Formula & Space group & Theory & Bulk modulus [GPa] \\
\hline
I3 Mg1 Sc1 Te1 & P3m1 & ML-r²SCAN+rVV10 & 20 \\
Cu1 Pd8 Ta7 & Pm3̄m & ML-r²SCAN & 222 \\
Hf1 O6 Ta1 Y1 & P312 & ML-r²SCAN & 166 \\
Ti12Ag2Pd2Au3 & Pm-3 & ML-r²SCAN & 146 \\
Zr7WRu6 & R-3 & ML-r²SCAN & 194 \\
Al1 Ta3 Ti2 & P2₁3 & ML-r²SCAN & 159 \\
Zr2ScAuSe3S & Imm2 & ML-r²SCAN & 85 \\
IrPdP & P4/nmm & ML-r²SCAN & 221 \\
NaPbBiS3 & P1 & ML-r²SCAN+rVV10 & 41 \\
S1 Sc1 Si1 Y1 & Cmcm & ML-r²SCAN & 97 \\
Y7ZnGa4Ag8 & C2/m & ML-r²SCAN & 78 \\
KLa3Al2Te3 & P3m1 & ML-r²SCAN+rVV10 & 41 \\
Ag5 Ba2 Ga1 Se6 & C2/m & ML-r²SCAN+rVV10 & 47 \\
Cu1 Ir2 Zr1 & P4/mmm & ML-r²SCAN & 234 \\
Ge3 I16 Na6 Pu6 Tl4 & P1̄ & ML-r²SCAN+U+rVV10 & 19 \\
B1 Ho4 Te3 & R3̄m & ML-r²SCAN & 67 \\